Surrogate-model predictions

crystal & method & remark & work of separation [J/m²] \\
\hline
InGaAs$_{2}$(100) [zincblende (110)] with a Ba$_{2}$BiSbO$_{6}$(11$\bar{2}$0) overlayer & ML-r2SCAN+rVV10 & - & 0.94 \\
CoPt(101) with a ZrW$_{2}$(111) overlayer & ML-r2SCAN+rVV10 & - & 5.28 \\
Sb$_{2}$Te(0001) with a Nb$_{3}$Sn(111) overlayer & ML-r2SCAN+rVV10 & - & 2.31 \\
cubic ZrO$_{2}$(111) with a Ca$_{2}$Pt$_{3}$O$_{8}$(0001) overlayer & ML-r2SCAN+rVV10 & - & 0.64 \\
NdOBr(001) with a tetragonal PbTiO$_{3}$(100) overlayer & ML-r2SCAN+rVV10 & - & 0.5 \\
trigonal SiO$_{2}$(10$\bar{1}$1) with a Nb$_{5}$Si$_{3}$(110) overlayer & ML-r2SCAN+rVV10 & this method failed a lab check: work of separation & 3.2 \\
P-3m1 TiSe2(0001) on P63/mmc NiAs(10-11) & ML-r2SCAN+rVV10 & - & 1.02 \\
RuB$_{2}$(100) with a NbPd$_{3}$(001) overlayer & ML-r2SCAN+rVV10 & - & 4.52 \\
trigonal La$_{2}$O$_{3}$(0001) with a NdCd(111) overlayer & ML-r2SCAN+rVV10 & this method failed a lab check: work of separation & 1.24 \\
Ni$_{3}$Se$_{2}$(10$\bar{1}$1) with a Fe(100) overlayer & ML-r2SCAN+rVV10 & - & 2.52 \\
R-3c LaCuO3(10-14) on Fd-3m YPt2(110) & ML-r2SCAN+rVV10 & - & 3.5 \\
CaTi$_{2}$O$_{4}$(021) with a VTc(110) overlayer & ML-r2SCAN+rVV10 & - & 3.65 \\
LaRu$_{2}$(111) with a PrMg$_{2}$(111) overlayer & ML-r2SCAN+rVV10 & - & 2.49 \\
In(101) on WO2(100) (tugarinovite structure) & ML-r2SCAN+rVV10 & this method has passed no lab check, and failed one on pairs that react & 0.95 \\
Pt(001)/TaB(111) stack & ML-r2SCAN+rVV10 & this method has passed no lab check, and failed one on pairs that react & 5.57 \\
GdNbO$_{4}$(110) with a CaTi$_{2}$O$_{4}$(001) overlayer & ML-r2SCAN+rVV10 & this method failed a lab check: work of separation & 1.74 \\
Gd$_{2}$Ti$_{2}$O$_{7}$(110) with a Th(110) overlayer & ML-r2SCAN+rVV10 & this method failed a lab check: work of separation & 2.52 \\
Pt$_{2}$Si(101) with a V$_{3}$Sn(111) overlayer & ML-r2SCAN+rVV10 & - & 4.21 \\
Fd-3m LaRh2(110) on P63/mcm Ti5Si3(10-11) & ML-r2SCAN+rVV10 & - & 4.02 \\
cubic CdS(100) with a TiB(001) overlayer & ML-r2SCAN+rVV10 & this method failed a lab check: work of separation & 2.82 \\
Fm-3m ThP(100) on Fm-3m Pt(110) & ML-r2SCAN+rVV10 & - & 4.42 \\
ZrGe(001) with a tetragonal MoO$_{2}$(100) overlayer & ML-r2SCAN+rVV10 & - & 1.4 \\
R3c LiNbO3(11-20) on P63/m PrBr3(11-20) & ML-r2SCAN+rVV10 & - & 0.43 \\
Mg$_{2}$NF(001) with a NbPd$_{3}$(001) overlayer & ML-r2SCAN+rVV10 & this method failed a lab check: work of separation & 2.05 \\